Formula  Space group  System  Functional  Phonon frequency at which cumulative κ_lat reaches 50% of the total [1/cm]
La5P7  P3121  at 300 K  ML-r²SCAN+rVV10  40
Ca4MnNiSe2O10  Pbcn  at 300 K  ML-r²SCAN+U  60
ZnIn2GeAs4  I-42m  at 300 K  ML-r²SCAN+rVV10  38
Ca11(CN2)2N6  P42/mnm  at 300 K  ML-r2SCAN meta-GGA  85
CsKDy2Zn2Te6  P-1  at 300 K  ML-r²SCAN+rVV10  24
PtGa2TeO8  Cmmm  at 300 K  ML-r²SCAN+U  92
Ag2Tm2TiS6  P-31m  at 300 K  ML-r2SCAN meta-GGA  67
Ba3Ag2SnTe2Se4  C2/m  at 300 K  ML-r²SCAN+rVV10  23
Ni5(SeO3)4I2  P-1  at 300 K  ML-r²SCAN+U  40
BaZnS2  P21  at 300 K  ML-r2SCAN meta-GGA  33
RbB3O5  P212121  at 300 K  ML-r2SCAN meta-GGA  114
Ba3Ag2Te4  C2/m  at 300 K  ML-r²SCAN+rVV10  26
SrMg3SnN4  I41/a  at 300 K  ML-r2SCAN meta-GGA  53
Ba3SbAs3O13  P3m1  at 300 K  ML-r2SCAN meta-GGA  43
BaErAgS3  Cmcm  at 300 K  ML-r2SCAN meta-GGA  41
Ba2Fe3O3S2  Pbam  at 300 K  ML-r2SCAN meta-GGA  55
HgMnCeO6  P42/mmc  at 300 K  ML-r²SCAN+U  59
TlIn3GaAs5  P1  at 300 K  ML-r²SCAN+rVV10  28
Ca3SrSn2  Ibam  at 300 K  ML-r2SCAN meta-GGA  37
CuTiO3 (copper titanate)  P-1  at 300 K  ML-r2SCAN meta-GGA  73
Ga2TeS  Cm  at 300 K  ML-r²SCAN+rVV10  42
BaSr3Ti4O12  Im-3m  at 300 K  ML-r2SCAN meta-GGA  161
Bi3InSe6  R3m  at 300 K  ML-r²SCAN+rVV10  27
NiCr2O7 (nickel dichromate)  P-1  at 300 K  ML-r2SCAN meta-GGA  49
MgCoSi2O6  C2/c  at 300 K  ML-r²SCAN+U  88
SrCuF4  Cmc21  at 300 K  ML-r2SCAN meta-GGA  55
Cd2(OH)3Cl  Pnma  at 300 K  ML-r2SCAN meta-GGA  38
Zn2Mn(AsO4)2  P21/c  at 300 K  ML-r²SCAN+U  49
CFe(PO4)2  P21/m  at 300 K  ML-r²SCAN+U  59
Ba2Pb3W17Se40  P1  at 300 K  ML-r²SCAN+rVV10  29
Cd2CrO4  C2/c  at 300 K  ML-r²SCAN+U  51
Ba4H9Pb2I2F  P-3m1  at 300 K  ML-r2SCAN meta-GGA  38